| Crystal | Functional | Remark | ΔE_form [eV/atom] |
|---|---|---|---|
| Sc0.46Ta0.44Ti0.1O1.19N0.53 glass | ML-r2SCAN | a learned potential made the glass | -2.47 |